Machine-learning estimates, not calculations

C2/m TaSb2(20-1) on I4/mmm Y2BiO2(101)
functional: ML-estimated r2SCAN+rVV10
work of separation: 1 J/m2

I41md TaP(001) on P-3m1 HfSe2(0001)
functional: ML-estimated r2SCAN+rVV10
remark: this method failed a lab check: work of separation
work of separation: 2 J/m2

cubic Ca (110) grown on trigonal SiO2 (10-10)
functional: ML-estimated r2SCAN+rVV10
remark: this method failed a lab check: work of separation
work of separation: 3.3 J/m2

hexagonal TaB2 (0001) grown on rhombohedral B6As (10-11)
functional: ML-estimated r2SCAN+rVV10
remark: this method failed a lab check: work of separation
work of separation: 4.1 J/m2

I41md NbAs(101) on P21/m V2O5(001)
functional: ML-estimated r2SCAN+rVV10
remark: this method failed a lab check: work of separation
work of separation: 2.5 J/m2

cubic V3Sb (100) grown on cubic Tl2PtCl6 (100)
functional: ML-estimated r2SCAN+rVV10
remark: this method failed a lab check: work of separation
work of separation: 1.7 J/m2

Fm-3m ScB12(111) on P63/mmc NiSb(0001)
functional: ML-estimated r2SCAN+rVV10
work of separation: 4.1 J/m2

monoclinic Co2Al9 (001) grown on cubic CsAu (100)
functional: ML-estimated r2SCAN+rVV10
remark: this method failed a lab check: work of separation
work of separation: 1.4 J/m2

orthorhombic Si2CN4 (100) grown on tetragonal Ba2HfS4 (001)
functional: ML-estimated r2SCAN+rVV10
work of separation: 0.7 J/m2

Cmcm YGe3(010) on Pm-3m HfIr3(111)
functional: ML-estimated r2SCAN+rVV10
work of separation: 4 J/m2

fcc Cu (110) grown on 2H delafossite AgAlO2 (10-10)
functional: ML-estimated r2SCAN+rVV10
remark: this method failed a lab check: work of separation
work of separation: 1.2 J/m2

hexagonal Hf5Ge3 (10-10) grown on orthorhombic CaZrO3 (100)
functional: ML-estimated r2SCAN+rVV10
remark: this method failed a lab check: work of separation
work of separation: 2.4 J/m2

Fm-3m PaN(100) on P63mc CdSe(10-10)
functional: ML-estimated r2SCAN+rVV10
remark: this method failed a lab check: work of separation
work of separation: 1.2 J/m2

MAX-phase Zr2InN (0001) grown on CsCl-type TiRe (110)
functional: ML-estimated r2SCAN+rVV10
work of separation: 4.7 J/m2

trigonal TiSe2 (0001) grown on trigonal Hf2N2S (0001)
functional: ML-estimated r2SCAN+rVV10
remark: this method failed a lab check: work of separation
work of separation: 0.7 J/m2

rhombohedral SrSn2As2 (0001) grown on tetragonal FePt (100)
functional: ML-estimated r2SCAN+rVV10
work of separation: 2.2 J/m2

trirutile-type Bi2MgO6 (100) grown on cubic CsPbF3 (100)
functional: ML-estimated r2SCAN+rVV10
work of separation: 0.6 J/m2

TiSi2 (111) [Fddd] grown on orthorhombic CaCl2 (100)
functional: ML-estimated r2SCAN+rVV10
remark: this method failed a lab check: work of separation
work of separation: 0.2 J/m2

fcc Cu (110) grown on half-Heusler ZrCoBi (110)
functional: ML-estimated r2SCAN+rVV10
remark: this method failed a lab check: work of separation
work of separation: 2.7 J/m2

Cmc21 MoP2(010) on Fm-3m Pd(100)
functional: ML-estimated r2SCAN+rVV10
work of separation: 3.6 J/m2

cubic Tl2PtCl6 (110) grown on orthorhombic Sb2S3 (100)
functional: ML-estimated r2SCAN+rVV10
work of separation: 0.2 J/m2

orthorhombic Ba2In2O5 (100) grown on tetragonal ZnSnAs2 (100)
functional: ML-estimated r2SCAN+rVV10
work of separation: 3.1 J/m2

zircon-type ZrSiO4 (110) grown on orthorhombic BeSiN2 (100)
functional: ML-estimated r2SCAN+rVV10
work of separation: 1.1 J/m2

rhombohedral HgIn (10-14) grown on cubic BaF2 (110)
functional: ML-estimated r2SCAN+rVV10
remark: this method failed a lab check: work of separation
work of separation: 0.5 J/m2

cubic GaSb (100) grown on rhombohedral ZnTiO3 (0001)
functional: ML-estimated r2SCAN+rVV10
work of separation: 0.9 J/m2

trigonal GeO2 (01-11) grown on hexagonal CdSe (11-20)
functional: ML-estimated r2SCAN+rVV10
work of separation: 0.8 J/m2

orthorhombic CuSbS2 (001) grown on orthorhombic Cu2ZnSiS4 (010)
functional: ML-estimated r2SCAN+rVV10
work of separation: 0.9 J/m2

bct In (110) grown on tetragonal NaMgAs (001)
functional: ML-estimated r2SCAN+rVV10
remark: this method failed a lab check: work of separation
work of separation: 0.5 J/m2

tetragonal Mo3B2 (100) grown on cubic SrS (100)
functional: ML-estimated r2SCAN+rVV10
remark: this method failed a lab check: work of separation
work of separation: 1.6 J/m2

cubic MgSe (100) grown on cubic LaAlO3 (100)
functional: ML-estimated r2SCAN+rVV10
work of separation: 1 J/m2

Pnma HfSi(110) on Pm-3m CoAl(110)
functional: ML-estimated r2SCAN+rVV10
work of separation: 3.1 J/m2

Pm-3m TbMg(110) on Im-3m Mo(110)
functional: ML-estimated r2SCAN+rVV10
work of separation: 3 J/m2